Estimates, from a fitted model

Columns: ML-estimated energy gap [electron-volts]; ML-estimated thermal conductivity [W/(m K)]; ML-estimated mean atomic volume [Å³]
Li3LaTaSbO8: 4.26 1.75 11.57
K2ZnGe3Se8: 2.31 0.81 28.1
Ba2ZnS5: 2.76 1.12 25.8
Ca2Ta1.2Nb0.8O7: 3.85 1.31 12.74
Tl0.1Ag0.9AlSe2: 2.49 0.55 24.3
CdLi2SiSe4: 2.82 1.66 23.6
Ga0.3Fe5.7TeO12: 2.25 6.4 10.63
CoGaCl4: 3.20 1.62 24.6
Sr0.12Ca0.88FeO2: 2.20 3.44 12.93
Ho2W3O12: 3.94 2.28 14.13
EuCoO3: 1.28 5.9 10.76
Li0.5Rb0.5InO2: 3.65 3.25 13.46
NaGdSe2: 3.02 2.19 26.1
Ba3BiS3F3 (C2/m, #12): 1.92 1.01 24.1
ZnIn2Se3.66Te0.34: 1.78 2.10 27.4
SrCo0.92Ni0.08S2 (P4/nmm, #129): 0.86 1.47 21.2